Task: estimate the ML-r2SCAN+D3 result for amorphous Sb–Te–Se (22 at.% Sb, 16 at.% Te and 62 at.% Se) (remark: a learned potential made the glass).
Answer: formation energy per atom -0.04 eV atom⁻¹

Task: estimate the ML-r2SCAN meta-GGA result for amorphous Si73Al20Ti7 oxide (remark: a learned potential made the glass).
Answer: formation energy per atom -2.96 eV atom⁻¹

Task: estimate the ML-r2SCAN meta-GGA result for amorphous Al53Mg28Si19 oxide (remark: a learned potential made the glass).
Answer: formation energy per atom -3.03 eV atom⁻¹

Q: What does ML-r2SCAN+D3 give for amorphous Si11Ge5Te56Se28 (remark: a learned potential made the glass)?
A: The formation energy per atom is -0.05 eV atom⁻¹.

Task: estimate the ML-r2SCAN+D3 result for amorphous Si–Sb–Se (25 at.% Si, 10 at.% Sb and 65 at.% Se) (remark: a learned potential made the glass).
Answer: formation energy per atom -0.35 eV atom⁻¹

Task: estimate the ML-r2SCAN meta-GGA result for amorphous As80La20 oxynitride with 17% N (remark: a learned potential made the glass).
Answer: formation energy per atom -1.94 eV atom⁻¹

Q: What does ML-r2SCAN+D3 give for amorphous Ga–Te (17 at.% Ga and 83 at.% Te) (remark: a learned potential made the glass)?
A: The formation energy per atom is -0.05 eV atom⁻¹.

Q: What does ML-r2SCAN+D3 give for amorphous Al–As–Sb–S (15 at.% Al, 25 at.% As, 19 at.% Sb and 41 at.% S) (remark: a learned potential made the glass)?
A: The formation energy per atom is -0.41 eV atom⁻¹.

Q: What does ML-r2SCAN+D3 give for amorphous Ge29Si10Se61 (remark: a learned potential made the glass)?
A: The formation energy per atom is -0.24 eV atom⁻¹.

Task: estimate the ML-r2SCAN+D3 result for amorphous Ga–As–Sb–S (18 at.% Ga, 4 at.% As, 11 at.% Sb and 67 at.% S) (remark: a learned potential made the glass).
Answer: formation energy per atom -0.33 eV atom⁻¹

Task: estimate the ML-r2SCAN meta-GGA result for amorphous Si-Ti-O-N (cation ratio Si:Ti = 55:45, N/(N+O) = 0.29) (remark: a learned potential made the glass).
Answer: formation energy per atom -2.33 eV atom⁻¹

Q: What does ML-r2SCAN+D3 give for amorphous Ge45Se55 (remark: a learned potential made the glass)?
A: The formation energy per atom is -0.16 eV atom⁻¹.

Task: estimate the ML-r2SCAN+D3 result for amorphous Ga–Si–S (19 at.% Ga, 8 at.% Si and 73 at.% S) (remark: a learned potential made the glass).
Answer: formation energy per atom -0.40 eV atom⁻¹

Task: estimate the ML-r2SCAN meta-GGA result for amorphous SiAlTaOx (Si:Al:Ta = 62:33:5) (remark: a learned potential made the glass).
Answer: formation energy per atom -2.95 eV atom⁻¹

Q: What does ML-r2SCAN meta-GGA give for amorphous Al54La29Si9Ta8 oxide (remark: a learned potential made the glass)?
A: The formation energy per atom is -3.31 eV atom⁻¹.

Q: What does ML-r2SCAN meta-GGA give for amorphous La-Si-Ti-O-N (cation ratio La:Si:Ti = 44:31:25, N/(N+O) = 0.39) (remark: a learned potential made the glass)?
A: The formation energy per atom is -2.56 eV atom⁻¹.

Task: estimate the ML-r2SCAN meta-GGA result for amorphous Ta39Si36Y25 oxynitride with 40% N (remark: a learned potential made the glass).
Answer: formation energy per atom -2.33 eV atom⁻¹

Q: What does ML-r2SCAN meta-GGA give for amorphous Si-Sr-Mg-O-N (cation ratio Si:Sr:Mg = 57:26:17, N/(N+O) = 0.21) (remark: a learned potential made the glass)?
A: The formation energy per atom is -2.63 eV atom⁻¹.

Q: What does ML-r2SCAN meta-GGA give for amorphous SiMgOx (Si:Mg = 73:27) (remark: a learned potential made the glass)?
A: The formation energy per atom is -2.91 eV atom⁻¹.

Task: estimate the ML-r2SCAN meta-GGA result for amorphous silicon magnesium scandium oxide (Mg/(Si+Mg+Sc) = 0.17, Sc/(Si+Mg+Sc) = 0.04) (remark: a learned potential made the glass).
Answer: formation energy per atom -2.93 eV atom⁻¹

Task: estimate the ML-r2SCAN meta-GGA result for amorphous SrSiTaScOx (Sr:Si:Ta:Sc = 40:37:16:7) (remark: a learned potential made the glass).
Answer: formation energy per atom -3.18 eV atom⁻¹

Q: What does ML-r2SCAN+D3 give for amorphous Ge–Sb–Se (23 at.% Ge, 15 at.% Sb and 62 at.% Se) (remark: a learned potential made the glass)?
A: The formation energy per atom is -0.18 eV atom⁻¹.

Q: What does ML-r2SCAN meta-GGA give for amorphous SiMgAlOx (Si:Mg:Al = 71:23:6) (remark: a learned potential made the glass)?
A: The formation energy per atom is -2.92 eV atom⁻¹.

Q: What does ML-r2SCAN+D3 give for amorphous Te23Ge10S67 (remark: a learned potential made the glass)?
A: The formation energy per atom is -0.02 eV atom⁻¹.

Task: estimate the ML-r2SCAN meta-GGA result for amorphous Si-Al-O-N (cation ratio Si:Al = 79:21, N/(N+O) = 0.13) (remark: a learned potential made the glass).
Answer: formation energy per atom -2.65 eV atom⁻¹

Q: What does ML-r2SCAN meta-GGA give for amorphous Si75La25 oxynitride with 22% N (remark: a learned potential made the glass)?
A: The formation energy per atom is -2.66 eV atom⁻¹.

Task: estimate the ML-r2SCAN meta-GGA result for amorphous lanthanum aluminum oxide (La₀.₅₈Al₀.₄₂O₁.₅) (remark: a learned potential made the glass).
Answer: formation energy per atom -3.41 eV atom⁻¹

Task: estimate the ML-r2SCAN meta-GGA result for amorphous LaSiTiOx (La:Si:Ti = 51:43:6) (remark: a learned potential made the glass).
Answer: formation energy per atom -3.41 eV atom⁻¹

Q: What does ML-r2SCAN meta-GGA give for amorphous SiTaAlOx (Si:Ta:Al = 66:24:10) (remark: a learned potential made the glass)?
A: The formation energy per atom is -2.94 eV atom⁻¹.

Q: What does ML-r2SCAN meta-GGA give for amorphous S73Sr17Mg10 oxynitride with 21% N (remark: a learned potential made the glass)?
A: The formation energy per atom is -2.04 eV atom⁻¹.

Q: What does ML-r2SCAN meta-GGA give for amorphous SiYSrAlOx (Si:Y:Sr:Al = 46:20:18:16) (remark: a learned potential made the glass)?
A: The formation energy per atom is -3.24 eV atom⁻¹.

Task: estimate the ML-r2SCAN meta-GGA result for amorphous Si57Sr43 oxynitride with 34% N (remark: a learned potential made the glass).
Answer: formation energy per atom -2.46 eV atom⁻¹